Learned estimates of DFT results

We ran ML-r2SCAN+rVV10 on AlAs(110) deposited on CaPtO₃(110) and found that its interface dipole potential step ΔV is -0.59 eV.
We ran ML-DFT (r2SCAN) on VGaFe3NiRu (P21/m) and found that its imaginary part of the relative permittivity at 633 nm is 29.5.
We ran ML-r2SCAN+U on YbNa₃Fe₄O₁₂ (Im3̄) and found that its electronic density of states at the Fermi level N(EF) is 0.189 per eV per atom.
We ran ML-r2SCAN+rVV10 shifted to the HSE06 gap on Se₁₄F₂₆CoO₆ (P1̄) and found that its birefringence Δn at long wavelengths is 0.150.
When LiPd₂F₆ (I4/mmm) is calculated with ML-r2SCAN+U, the Re(ε) at 633 nm is 1.4.
When a (101)-oriented surface of SmMoO₃ (Pnma) is calculated with ML-r2SCAN+U, the energy of filled surface states above the top of the valence band is 0.260 eV.
When CuMg₄Al₉Si₉O₃₆ (P2) is calculated with ML-DFT (r2SCAN), the maximum longitudinal piezoelectric coefficient e33* is 0.16 C/m².
We ran ML-DFT (r2SCAN) on AgCuSe4 (P2/c) (at 300 K) and found that its coherence contribution to lattice thermal conductivity in percent is 12.9.
When Nb₃Fe₈Tc (P3m1) is calculated with ML-DFT (r2SCAN), the elastic modulus c13 is 112 GPa.
We ran ML-DFT (r2SCAN) on La₃Rh₂Li₂Ge₂Si₂ (Immm) and found that its modulus of hydrostatic compression is 81 GPa.
We ran ML-r2SCAN+U on K₂BaCoV₂O₈ (P3̄) and found that its c-axis electron effective mass is 8.9 m_e.
When KThAs₂Se₆ (P2₁/c) is calculated with ML-r2SCAN+rVV10, the ΔE(VB1–VB2) is 0.005 eV.